At the ML-r²SCAN level, vanadium copper boride (VCuB) in Pnma shows a bulk modulus of 229 GPa.

At the ML-r2SCAN+rVV10 level, non-crystalline Ge<sub>0.27</sub>Si<sub>0.6</sub>B<sub>0.13</sub> (remark: a learned potential made the glass) shows a density of 4.23 g/cm³.

At the ML-r2SCAN+rVV10 level, the (213) SiSeS surface in I-42d shows a surface energy of 0.68 J/m2.

According to ML-r²SCAN, NbSb<sub>3</sub>O<sub>10</sub> in C2/m has an electronic permittivity of 4.44.